{"compound": "amorphous Si82Ti11Sr7 oxide", "method": "ML-r²SCAN", "remark": "a learned potential made the glass", "estimated bandgap energy with band tails included [eV]": 3.39}
{"compound": "β-Al1.25In0.25Ga0.5O3/β-AlGa0.75In0.25O3 heterostructure, strained to β-Ga2O3 (010)", "method": "an ML model of a dielectric-dependent hybrid+SOC", "remark": "this method failed a lab check", "conduction band lineup (second layer measured from the first layer) [eV]": -0.13}
{"compound": "schafarzikite-type MgSb2O4", "system": "C dopant on an O site", "method": "ML-HSE", "remark": "further charges may be stable", "ε(-1/0) − E_v [eV]": 2.05}
{"compound": "Ba2Si6SeCl6O10", "space_group": "Pmn21", "method": "ML-HSE06, on the structure from r²SCAN", "ion-clamped dielectric constant from the HSE06 hybrid functional": 2.59}